Neural-network predictions for real and hypothetical materials (not first-principles results)

1. In₂SnO₅ (space group Cmcm, no. 63), niobium-for-tin substitution: ML-r2SCAN with HSE06 band edges (remark: further charges may be stable) transition level above valence band (+1/0) 2.89 eV
2. emplectite BiCuS₂, nickel-for-copper substitution: ML-hybrid DFT (HSE06) (remark: further charges may be stable) transition level above valence band (+1/0) 0.60 eV
3. La₃CuSiSe₇ (space group P6₃, no. 173), zirconium-for-lanthanum substitution: ML-DD-RSH-CAM (remark: further charges may be stable) transition level above valence band (+1/0) 1.86 eV
4. Ca2SiO4 (space group I4/mmm), Cl on O's site: ML-r2SCAN with HSE06 band edges (remark: further charges may be stable) transition level above valence band (+1/0) 5.97 eV
5. Ga₇BN₈ (space group Cm, no. 8), silicon-for-gallium substitution: ML-r2SCAN with HSE06 band edges (remark: further charges may be stable) transition level above valence band (+1/0) 3.40 eV
6. Cu₂HgSiTe₃Se (space group Cm, no. 8), chromium-for-copper substitution: ML-hybrid DFT (HSE06) (remark: further charges may be stable) transition level above valence band (+1/0) 0.40 eV
7. Ga4Sb3As (space group I-42m), Ce on Ga's site: ML-r2SCAN+rVV10 with HSE06 band edges (remark: further charges may be stable) transition level above valence band (+1/0) 0.07 eV
8. BScN₂ (space group I-42d, no. 122), nitrogen vacancy: ML-DD-RSH-CAM (remark: further charges may be stable) transition level above valence band (+1/0) 3.23 eV
9. NaDyS₂ (space group R-3m, no. 166), sulfur self-interstitial: ML-r2SCAN with HSE06 band edges (remark: further charges may be stable; 4f levels left out) transition level above valence band (+1/0) 0.52 eV
10. CaSn7P10 (space group Fm-3), interstitial H: ML-DD-RSH-CAM (remark: further charges may be stable) transition level above valence band (+1/0) 0.88 eV
11. Sr₁₈Nb₁₀Ir₅O₄₅ (space group R32, no. 155), fluorine-for-oxygen substitution: ML-hybrid DFT (HSE06) (remark: further charges may be stable) transition level above valence band (+1/0) 0.83 eV
12. BaCa(CO₃)₂ (space group Pbca, no. 61), calcium self-interstitial: ML-hybrid DFT (HSE06) (remark: further charges may be stable) transition level above valence band (+1/0) 4.40 eV
13. BaPbS₃ (space group C2/m, no. 12), sulfur antisite on the lead site: ML-DD-RSH-CAM (remark: further charges may be stable) transition level above valence band (+1/0) 0.69 eV
14. Bi₂Se₂S (space group Pnma, no. 62), fluorine-for-selenium substitution: ML-r2SCAN+rVV10 with HSE06 band edges (remark: further charges may be stable) transition level above valence band (+1/0) 1.56 eV
15. Ag₄HgSi₂S₇ (space group Cc, no. 9), phosphorus-for-silicon substitution: ML-hybrid DFT (HSE06) (remark: further charges may be stable) transition level above valence band (+1/0) 1.59 eV
16. barium tetragermanate-type BaSi₄O₉ (space group P321, no. 150), terbium-for-barium substitution: ML-hybrid DFT (HSE06) (remark: further charges may be stable; 4f levels left out) transition level above valence band (+1/0) 4.87 eV
17. GaP (space group F-43m), O on P's site: ML-DD-RSH-CAM (remark: further charges may be stable) transition level above valence band (+1/0) 1.31 eV
18. BaWO₄ (space group I4₁/a, no. 88), oxygen vacancy: ML-r2SCAN with HSE06 band edges (remark: further charges may be stable) transition level above valence band (+1/0) 3.28 eV
19. Na₂HgTe₂ (space group Ibam, no. 72), lanthanum-for-sodium substitution: ML-hybrid DFT (HSE06) (remark: further charges may be stable) transition level above valence band (+1/0) 1.25 eV
20. Lu₂ZrO₅ (space group Cmcm, no. 63), nitrogen-for-oxygen substitution: ML-r2SCAN with HSE06 band edges (remark: further charges may be stable) transition level above valence band (+1/0) 1.40 eV
21. Zn4V2O9 (space group P21), Si on V's site: ML-hybrid DFT (HSE06) (remark: further charges may be stable) transition level above valence band (+1/0) 0.21 eV
22. BN (space group F-43m, no. 216), germanium-for-boron substitution: ML-PBE0 (remark: further charges may be stable) transition level above valence band (+1/0) 5.35 eV
23. Ba₂YAg₅S₆ (space group C2/m, no. 12), zirconium-for-yttrium substitution: ML-r2SCAN+rVV10 with HSE06 band edges (remark: further charges may be stable) transition level above valence band (+1/0) 1.66 eV
24. AlN (space group P6₃mc, no. 186), iron-for-aluminum substitution: ML-PBE0 (remark: further charges may be stable) transition level above valence band (+1/0) 0.58 eV